crystal & space group & case & method & lattice thermal diffusivity (D$_{lat}$) [mm²/s] \\
\hline
NaCoH2BP2O9 & P21/c & at 300 K & ML-r2SCAN+U & 0.9 \\
LaAgSeS & Cmm2 & at 300 K & ML-r2SCAN meta-GGA & 0.8 \\
Li2InAlTe4 & I-4 & at 300 K & ML-r2SCAN+rVV10 & 4 \\
SrCOSe & Pbcm, orthorhombic & temperature: 300 K & ML-r2SCAN meta-GGA & 1.3 \\
NaLi$_5$MgTe$_4$ & R3m, rhombohedral & temperature: 300 K & ML-r2SCAN+rVV10 & 1.7 \\
Ba$_3$Np$_2$O$_7$ & I4/mmm, tetragonal & temperature: 300 K & ML-r2SCAN meta-GGA & 1.3 \\
Lu$_3$TcBi$_9$P$_2$O$_{25}$ & P$\bar{1}$, triclinic & temperature: 300 K & ML-r2SCAN+U & 0.6 \\
Cr$_4$OF$_{14}$ & C2/m, monoclinic & temperature: 300 K & ML-r2SCAN meta-GGA & 1.1 \\
CuCd$_2$AlTe$_4$ & I$\bar{4}$2m, tetragonal & temperature: 300 K & ML-r2SCAN+rVV10 & 3.3 \\
In$_6$Se$_7$ & P2$_1$/m, monoclinic & temperature: 300 K & ML-r2SCAN+rVV10 & 0.34 \\
Nowotny–Juza LiZnN & - & temperature: 300 K & ML-r2SCAN meta-GGA & 5 \\
ordered KGaSe$_{1.5}$S$_{0.5}$ & C2, monoclinic & temperature: 300 K & ML-r2SCAN meta-GGA & 0.5 \\
Cs$_2$TiP$_2$ & Ibam, orthorhombic & temperature: 300 K & ML-r2SCAN+rVV10 & 1.6 \\
SiZn$_2$(PO$_4$)$_2$ & R$\bar{3}$, rhombohedral & temperature: 300 K & ML-r2SCAN meta-GGA & 1.4 \\
Tl6TaNbSe8 & F-43m & at 300 K & ML-r2SCAN meta-GGA & 0.28 \\
ordered Mg$_{0.75}$Hg$_{0.25}$S & P$\bar{4}$3m, cubic & temperature: 300 K & ML-r2SCAN meta-GGA & 3.3 \\
Ba$_2$CuBr$_2$N$_4$O$_{18}$ & P2$_1$, monoclinic & temperature: 300 K & ML-r2SCAN meta-GGA & 0.37 \\
Zr10MgRu4O20 & I4/m & at 300 K & ML-r2SCAN meta-GGA & 2.9 \\
Na$_2$CdSnS$_4$ & Pmn2$_1$, orthorhombic & temperature: 300 K & ML-r2SCAN+rVV10 & 1.4 \\
Na4Al3Si3O12Br & P-43n & at 300 K & ML-r2SCAN meta-GGA & 1.9 \\
Na3Mg2AlO6 & C2/c & at 300 K & ML-r2SCAN meta-GGA & 3.0 \\
Mg$_6$HfO$_8$ & Fm$\bar{3}$m, cubic & temperature: 300 K & ML-r2SCAN meta-GGA & 2.8 \\
Gd$_{16}$Bi$_2$O$_{27}$ & Cm, monoclinic & temperature: 300 K & ML-r2SCAN meta-GGA & 1.5 \\
Ba$_3$Y$_3$GaF$_{18}$ & I$\bar{4}$, tetragonal & temperature: 300 K & ML-r2SCAN meta-GGA & 0.5 \\